compound  functional  remark  work of separation [J/m²]
CuZn(110) on TiSi-ended Ti5Si3(0001) (Mn5Si3 structure)  ML-r2SCAN+rVV10  this method failed a lab check  2.91
Na(110) on Ga2O3(0001) (corundum structure)  ML-r2SCAN+rVV10  this method failed a lab check  1.50
ζ-Fe2N-structured Mo2C(111)–CuZn(110) interface  ML-r2SCAN+rVV10  this method failed a lab check  2.93
B-type pentoxide-structured Ta2O5(100)–Rh(001) interface  ML-r2SCAN+rVV10  this method failed a lab check  1.55
Sn-terminated orthorhombic perovskite-structured CaSnO3(010)–CoAl(110) interface  ML-r2SCAN+rVV10  this method failed a lab check  2.24
orthorhombic perovskite-structured CaTiO3(100)–Ir(111) interface  ML-r2SCAN+rVV10  this method failed a lab check  1.12
orthorhombic perovskite-structured NaTaO3(001)–Tl(0001) interface  ML-r2SCAN+rVV10  this method failed a lab check  0.42
lithiophosphate-structured Li3PO4(010)–Ag(001) interface  ML-r2SCAN+rVV10  this method failed a lab check  0.50
rock salt-structured NaF(001)–Zn(0001) interface  ML-r2SCAN+rVV10  this method failed a lab check  0.31
rock salt-structured TiC(110)–Sn(100) interface  ML-r2SCAN+rVV10  this method failed a lab check  2.60
S-terminated 211 MAX-structured Ti2SC(0001)–Rh(001) interface  ML-r2SCAN+rVV10  this method failed a lab check  2.86
AgMg(110) on La2SiO5(−101) (X1 oxyorthosilicate structure)  ML-r2SCAN+rVV10  this method failed a lab check  0.95